Surrogate-model predictions

1. monoclinic HfO2 [P21/c], N_i–Sc_Hf: ML-estimated HSE06 hybrid DFT (remark: shallow levels aren't counted) (2+/1+) level relative to the valence band maximum 1.41 eV
2. 4H-SiC [P63mc], v_C–P_C: surrogate HSE06 hybrid DFT (remark: shallow levels aren't counted) (0/1−) level relative to the valence band maximum 2.23 eV
3. wurtzite BeO, La_Be–F_O: estimated HSE06 hybrid DFT (remark: shallow levels aren't counted) (2+/0) level relative to the valence band maximum 6 eV
4. CuAu-I ordered InGaAs2, v_In–Cl_As, long-range-ordered alloy: surrogate HSE06 hybrid DFT (remark: shallow levels aren't counted) (0/1−) level relative to the valence band maximum 0.48 eV
5. C [Fd-3m], Be on C's site next to Sb on C's site: estimated HSE06 hybrid DFT (remark: shallow levels aren't counted) (1+/0) level relative to the valence band maximum 2.75 eV
6. alpha-Al2O3, Na_Al–Be_Al: surrogate HSE06 hybrid DFT (remark: shallow levels aren't counted) (0/1−) level relative to the valence band maximum 1.31 eV
7. rutile (TiO2), Sb_Ti–Be_Ti: ML-predicted HSE06 hybrid DFT (remark: shallow levels aren't counted) (1+/1−) level relative to the valence band maximum 0.64 eV
8. monoclinic Ga2O3, Be_i–N_O: ML-HSE06 hybrid DFT (remark: shallow levels aren't counted) (3+/1+) level relative to the valence band maximum 0.94 eV